Machine-learning estimates, not calculations

formula & space group & system & method & remark & result \\
\hline
zircon, ZrSiO4 & - & complex of Sc substituting for Zr and the O monovacancy at nearest-neighbour separation & ML-estimated HSE06 & shallow levels aren't counted & energy of the +1/-1 transition below the conduction band bottom 2.64 eV \\
4H-SiC & - & Mg on the Si sublattice as a nearest neighbour of an extra F atom between lattice sites & ML-predicted HSE06 & shallow levels aren't counted & energy of the 0/-1 transition below the conduction band bottom 2.14 eV \\
monoclinic HfO2 & P21/c & Cu_Hf substitution next to a N_O substitution & ML-estimated HSE06 & shallow levels aren't counted & CBM-referenced depth of ε(+1/0) 3.47 eV \\
diamond-cubic Ge & Fd-3m & complex of sulfur on the germanium site and a lithium atom at an interstitial site & ML-estimated HSE06 & shallow levels aren't counted & depth of the +1/-1 level below the CBM 0.02 eV \\
α-Al2O3 & - & Cd_Al-V_Al complex & ML-estimated HSE06 & shallow levels aren't counted & distance of the -2/-3 level below the conduction band 6.02 eV \\
rock-salt MgO & - & P on O's site next to interstitial Cu & ML-predicted HSE06 & shallow levels aren't counted & distance of the 0/-2 level below the conduction band 0.32 eV \\
beta-Ga2O3 & - & single Ca atom replacing Ga directly beside Se at a site normally held by O & ML-predicted HSE06 & shallow levels aren't counted & +1/-1 level below the conduction band minimum 2.17 eV \\
c-Si & - & Ag on Si's site next to interstitial Mn & ML-predicted HSE06 & shallow levels aren't counted & +1/0 thermodynamic level below the CBM 0.81 eV \\
tetragonal SrTiO3 & - & Fe_Sr substitution paired with interstitial Be & ML-estimated HSE06 & shallow levels aren't counted & +2/+1 level below the conduction band minimum 0.53 eV \\
2H-AlN & - & pair made of Sn replacing Al and a vanadium interstitial & ML-estimated HSE06 hybrid DFT & shallow levels aren't counted & charge-state transition level (4+/3+) under the CBM 4.55 eV \\
fluorite CaF2 & - & nearest-neighbor pair of a vacancy on the calcium site and a gallium atom occupying a calcium site & surrogate HSE06 & shallow levels aren't counted & distance of the 0/-1 level below the conduction band 7.9 eV \\
α-quartz SiO2 & - & I in place of one O atom next to Y in place of one Si atom & ML-predicted HSE06 & shallow levels aren't counted & transition level below conduction band (+2/+1) 6.46 eV \\
zinc-blende GaAs & - & one Ag atom in place of a host Ga atom in the first coordination shell of a single O interstitial & ML-estimated HSE06 & shallow levels aren't counted & ε(-1/-2) measured down from the conduction band edge 0.67 eV \\
HfZrO4 & Pc & complex of substitutional Ba on the Zr sublattice and interstitial Hf, an ordered alloy & surrogate HSE06 & shallow levels aren't counted & transition level below conduction band (-2/-3) 0.28 eV \\
monoclinic ZrO2 & P21/c & Sn on Zr's site next to interstitial Fe & estimated HSE06 & shallow levels aren't counted & +1/0 thermodynamic level below the CBM 1.56 eV \\
SiGe, ordered as zinc blende (the real alloy is random) & - & nearest-neighbor pair of a Co interstitial and As at a Si site & estimated HSE06 & shallow levels aren't counted & depth of the +1/0 level below the CBM 0.25 eV \\